Estimated by a model fitted to DFT

| crystal | theory | remark | work of separation (WoS) [J/m2] |
|---|---|---|---|
| TiRe (111) [Pm-3m]/germanium selenide (001) [Pnma] interface | ML-predicted r2SCAN+rVV10 | this method failed a lab check: work of separation | 2.9 |